Formula & Space group & Theory & Remark & Result \\
\hline
Hf2As2Te & Cmc2_1 & ML-evGW0 & - & estimated energy band gap 0.34 eV \\
film of Ca3Au on amorphous Al2O3 & - & ML-r²SCAN & a learned potential made the glass & W_sep (unrelaxed) 2.49 J m-2 \\
glassy C24Zr76 (density 2.414 g/cm³) & - & ML-r²SCAN & a learned potential made the glass & static dielectric constant 17.4 \\
Pb(001) on Y2Si2O7(110) (thortveitite structure) & - & ML-r2SCAN+rVV10 & this method failed a lab check & work of interfacial separation per unit area 0.42 J m-2 \\